formula; space group; system; method; remark; result
TiVO₄(NO₃); Pmmn, no. 59; -; ML-r²SCAN+rVV10; -; enthalpy of formation -1.95 eV atom⁻¹
Fm-3m Al(100) on R-3m RbHoO2(10-11); -; -; ML-r²SCAN+rVV10; this method failed a lab check; ideal work of separation 0.74 J/m2
BaMnSi₂S₆; C2/c, no. 15; -; ML-DFT-r2SCAN; -; ε_elec from r2SCAN 5.28
BaPdTe; I4₁md, no. 109; Br_{Te} center, in the growth that favours it most; ML-r²SCAN+rVV10 with HSE06 band edges; further charges may be stable; defect formation energy at mid-gap 1.44 eV